A fitted model's guesses for possibly hypothetical materials (not calculations).

| compound | symmetry | method | effective mass (holes) [m0] |
|---|---|---|---|
| Bi2Ni2O5 | No. 3 | ML-r2SCAN+U | 3.11 |